# Estimates from a network trained on simulations for possibly hypothetical materials (not calculations)

With ML-DFT (r2SCAN), we obtain for NbRh$_4$In$_3$ (space group #123) a Fermi velocity v$_F$ (rms) of 4.25 ×10⁵ m/s.

Calculations on Ga$_5$Ir$_2$ (space group #15) with ML-DFT (r2SCAN) yield a Fermi velocity v$_F$ (rms) of 4.98 ×10⁵ m/s.

With ML-DFT (r2SCAN), we obtain for Sc$_3$AuO (space group #63) a Fermi velocity v$_F$ (rms) of 2.54 ×10⁵ m/s.

With ML-DFT (r2SCAN), we obtain for Rh$_4$CuZn$_5$ (space group #83) a Fermi velocity v$_F$ (rms) of 5.95 ×10⁵ m/s.

Calculations on TiTaNb (space group #74) with ML-DFT (r2SCAN) yield a Fermi velocity v$_F$ (rms) of 2.66 ×10⁵ m/s.

With ML-DFT (r2SCAN), we obtain for LaYAlGa (space group #164) a Fermi velocity v$_F$ (rms) of 4.03 ×10⁵ m/s.

Calculations on La2MnAl6 (space group Fm-3m) with ML-DFT (r2SCAN) yield a Fermi velocity v$_F$ (rms) of 5.55 ×10⁵ m/s.

Calculations on Ti$_3$V$_8$W (space group #26) with ML-DFT (r2SCAN) yield a Fermi velocity v$_F$ (rms) of 1.53 ×10⁵ m/s.

With ML-DFT (r2SCAN), we obtain for Sr$_4$YV$_5$ (space group #123) a Fermi velocity v$_F$ (rms) of 2.39 ×10⁵ m/s.

Calculations on Mg$_2$Zn$_8$Ge (space group #71) with ML-DFT (r2SCAN) yield a Fermi velocity v$_F$ (rms) of 10.3 ×10⁵ m/s.

Calculations on BaSr$_2$LaRh (space group #123) with ML-DFT (r2SCAN) yield a Fermi velocity v$_F$ (rms) of 3.54 ×10⁵ m/s.

With ML-DFT (r2SCAN), we obtain for Zr$_6$TaTi$_5$ (space group #71) a Fermi velocity v$_F$ (rms) of 2.25 ×10⁵ m/s.

Calculations on RhIrAuIn (space group #216) with ML-DFT (r2SCAN) yield a Fermi velocity v$_F$ (rms) of 4.44 ×10⁵ m/s.

Calculations on TaAl6Zn6In3 (space group P4/mmm) with ML-DFT (r2SCAN) yield a Fermi velocity v$_F$ (rms) of 7.59 ×10⁵ m/s.

With ML-DFT (r2SCAN), we obtain for Sc2CuAg3 (space group Fmmm) a Fermi velocity v$_F$ (rms) of 5.15 ×10⁵ m/s.

With ML-DFT (r2SCAN), we obtain for BaAu$_7$ (space group #187) a Fermi velocity v$_F$ (rms) of 8.4 ×10⁵ m/s.